Estimated by a model fitted to DFT

| Formula | Case | Functional | Binding energy (isolated defects minus complex) for neutral pair from neutral constituents [eV] |
|---|---|---|---|
| h-boron nitride | As_N–O_N center | estimated HSE06 | 0.98 |